Machine-learning estimates, not calculations

[surrogate DFT (r2SCAN)] rutile titanium dioxide (P4_2/mnm, #136), interstitial Cr (Cr(i)) diffusion, 1+ charge state: migration barrier = 0.96 eV
[ML-hybrid DFT (HSE06)] monoclinic zirconium dioxide (P2_1/c, #14), interstitial Cu (Cu(i)) diffusion, neutral charge state: migration barrier = 1.87 eV
[ML-estimated DFT (r2SCAN)] 4H-silicon carbide (P6_3mc, #186), interstitial In (In(i)) diffusion, 1+ charge state: migration barrier = 2.03 eV
[ML-estimated hybrid DFT (HSE06)] corundum aluminum oxide (R-3c, #167), interstitial Cr (Cr(i)) diffusion, 2+ charge state: migration barrier = 3.71 eV
[ML-predicted hybrid DFT (HSE06)] zinc-blende boron nitride (F-43m, #216), interstitial Au (Au(i)) diffusion, 1+ charge state: migration barrier = 1.42 eV